LiBiMn2O4 (#129), at 300 K / ML-r2SCAN / isotopically pure lattice thermal conductivity: 5.3 W/(m K)
Ru-doped Mo at 600 K / ML-r2SCAN / free energy of segregation to grain boundaries: -0.95 eV
LaTm7O24 (#6) / ML-rev-vdW-DF2 (remark: 4f levels left out) / predicted band gap: 2.39 eV
LiMgBS3 (Cc) / ML-HSEsol / electronic permittivity: 3.91
VSi2/InAlP2(001) interface / ML-r2SCAN / interface energy: 1.49 J/m²
calcium thioaluminate (#25) / ML-r2SCAN+rVV10 / mean linear thermal expansion at 300 K: 10.4 ppm/K
strontium monotelluride (#194), substitutional Li impurity at the Sr site (LiSr) / ML-r2SCAN with HSE06 band edges (remark: further charges may be stable) / transition level above valence band (0/-1): 0.31 eV
LaAcO2Te (#156), O interstitial (O_i) / ML-r2SCAN with HSE06 band edges (remark: further charges may be stable) / transition level above valence band (0/-1): 0.51 eV
NaMn2VTe3 (#91) / ML-r2SCAN / energy of formation: -0.66 eV/atom
cubic Mo3Ge(100)/cubic Si(110) interface / ML-r2SCAN+rVV10 with HSE06 band edges (remark: this method failed a lab check) / electron barrier: 0.57 eV
CuMg3Sb3 (#194) / ML-r2SCAN / predicted band gap: 0.00 eV
ZnAlAsSe (R3m) / ML-r2SCAN+rVV10 / mean electron mass: 0.162 m_e
cubic SrCl2(111) grown on cubic ZnGa2O4(110) / ML-r2SCAN+rVV10 with HSE06 band edges / valence offset (film less substrate): 0.07 eV
selenium(VI) oxide (#198) / ML-r2SCAN+U / bulk modulus: 31.5 GPa
Sc5S4 (I4/m), (001) surface / ML-RPBE / adsorption energy of H by RPBE: -0.61 eV
trifluoroamine oxide (#160) / ML-r2SCAN+rVV10 / bulk modulus: 9.1 GPa
Pt(001)/monoclinic tungsten trioxide-type WO3(001) stack / ML-r2SCAN+rVV10 with HSE06 band edges / electron barrier: 0.34 eV
Li4Te3P3H3O17 (#146) / ML-r2SCANh / electronic permittivity: 2.97
amorphous Hf49La45Lu6 oxynitride with 41% N / ML-r2SCAN (remark: a learned potential made the glass) / static dielectric constant: 24.3
a-C68H13Si13O6 (ρ = 2.431 g/cm³) / ML-r2SCAN+rVV10 (remark: a learned potential made the glass) / formation energy: 0.12 eV/atom
orthorhombic Ta3N5(001)/tetragonal TiAl3(001) interface / ML-r2SCAN+rVV10 (remark: this method failed a lab check) / work of separation: 2.82 J/m²
amorphous SiO2/HfO2 with an oxide layer of 75% Al and 25% Ta / ML-r2SCAN (remark: a learned potential made the glass; this method failed a lab check; the HfO2 is largely crystalline) / threshold shift: 0.147 V
Cr4Fe7GeO20 (#217), (321) slab / ML-r2SCAN+U / ionization energy: 6.23 eV
Sr8As2N3 (#12) / ML-r2SCAN (remark: without LO-TO splitting) / top optical phonon: 413 cm-1
amorphous 42.6SiO2-42.6ZnO-6.4Lu2O3-8.5BaO (mol%) / ML-r2SCAN+rVV10 (remark: a learned potential made the glass) / density: 4.68 g/cm³
NaBa3US6 (R-3c), at 300 K / ML-r2SCAN+rVV10 / isotopically pure lattice thermal conductivity: 2.04 W/(m K)
SrInCoS3 (#129) / ML-r2SCAN+rVV10 / bulk modulus: 53 GPa
NaCuMgTe2 (P3m1) / ML-r2SCAN / predicted band gap: 1.34 eV
amorphous 53.7Al2O3-31.5Lu2O3-14.8SiO2 (mol%) / ML-r2SCAN+rVV10 (remark: a learned potential made the glass) / density: 5.43 g/cm³
Pm-3m ScPt3(110) on Fm-3m CaO(100) / ML-r2SCAN+rVV10 with HSE06 band edges (remark: this method failed a lab check) / electron barrier: 2.25 eV
CaTaO4 (#2), (001) slab, from the bulk band edges / ML-HSE06 / ionization energy: 8.47 eV
YPd5CuHg2 (P4/mmm), neutral Y vacancy, Y-rich / ML-r2SCAN / defect formation energy: 4.52 eV